Predictions of a model fitted to DFT for real and hypothetical materials (not calculations).

ML-r2SCAN+U+rVV10 predicts that the (001) surface of Ti2V4O9 (P-1) has an ionization potential (IP) of 4.0 eV.
ML-DFT-r2SCAN gives Ca2BiNbO6(001) (P21) an ionization potential (IP) of 4.9 eV.
ML-DFT-r2SCAN predicts that K2Nb3O5Cl7(11-1) (C2/c) has an ionization potential (IP) of 7.5 eV.
ML-r2SCAN+rVV10 gives EuYbI4(100) (P2/m) an ionization potential (IP) of 3.8 eV.
ML-DFT-r2SCAN predicts that HfAl4O8(001) (C2/m) has an ionization potential (IP) of 7.4 eV.
ML-DFT-r2SCAN predicts that NaMgP(001) (P4/nmm) has an ionization potential (IP) of 3.0 eV.
ML-DFT-r2SCAN predicts that Ni2TaN3(100) (Cmc21) has an ionization potential (IP) of 5.1 eV.
ML-r2SCAN+rVV10 predicts that Na2CdSnSe4(100) (I-42m) has an ionization potential (IP) of 6.2 eV.
ML-DFT-r2SCAN predicts that the (131) surface of SnB2O5 (Amm2) has an ionization potential (IP) of 7.7 eV.
ML-r2SCAN+rVV10 gives the (110) surface of Cu3TaTe2Se2 (Cmm2) an ionization potential (IP) of 4.6 eV.
ML-DFT-r2SCAN gives In2GaSb3(116) (I-4m2) an ionization potential (IP) of 4.7 eV.
ML-DFT-r2SCAN predicts that Li3AsP2H6O12(010) (Pna21) has an ionization potential (IP) of 7.4 eV.
ML-r2SCAN+rVV10 gives CsNdHgPo3(131) (Cmcm) (remark: 4f levels left out) an ionization potential (IP) of 4.5 eV.
ML-r2SCAN+rVV10 predicts that LaCl2F(110) (I4/m) has an ionization potential (IP) of 8.2 eV.
ML-DFT-r2SCAN gives the (10-11) surface of Cd4OS3 (P63/mmc) an ionization potential (IP) of 6.0 eV.
ML-r2SCAN+rVV10 gives Sc2TiSnO6(010) (P21/m) an ionization potential (IP) of 5.3 eV.
ML-r2SCAN+rVV10 predicts that SnP2O6(10-11) (R-3) has an ionization potential (IP) of 6.9 eV.
ML-DFT-r2SCAN gives zincblende BeTe(110) an ionization potential (IP) of 5.5 eV.
ML-DFT-r2SCAN predicts that the (001) surface of Lu2MoO6 (I-42m) has an ionization potential (IP) of 7.7 eV.
ML-DFT-r2SCAN predicts that GeTa2O7(100) (Pa-3) has an ionization potential (IP) of 8.3 eV.
ML-r2SCAN+U gives InFeO3(012) (Pcca) an ionization potential (IP) of 6.1 eV.
ML-r2SCAN+U predicts that Pb2ThO4(101) (I4/mmm) has an ionization potential (IP) of 5.1 eV.
ML-DFT-r2SCAN gives FeYO3(010) (Cmcm) an ionization potential (IP) of 5.6 eV.
ML-DFT-r2SCAN predicts that Mn3NiGa2S2Cl6(110) (P-1) has an ionization potential (IP) of 5.7 eV.
ML-r2SCAN+rVV10 gives Na2ZnGeS4(110) (I-42m) an ionization potential (IP) of 4.3 eV.
ML-r2SCAN+rVV10 gives the (100) surface of S2O5 (P21/c) an ionization potential (IP) of 8.6 eV.
ML-DFT-r2SCAN predicts that the (102) surface of HgIn2SiP4 (I-42m) has an ionization potential (IP) of 5.5 eV.
ML-r2SCAN+rVV10 gives the (01-15) surface of PtSn3O8 (R-3m) an ionization potential (IP) of 6.8 eV.
ML-r2SCAN+rVV10 predicts that the (111) surface of Ag2CdS2 (P21/c) has an ionization potential (IP) of 5.6 eV.
ML-DFT-r2SCAN predicts that Ce2CdN2Se2(104) (P42/nmc) has an ionization potential (IP) of 4.9 eV.
ML-r2SCAN+U gives Mg4VO5(110) (C2/m) an ionization potential (IP) of 2.8 eV.
ML-DFT-r2SCAN gives Cd6Ga2Se9(100) (P-4n2) an ionization potential (IP) of 6.0 eV.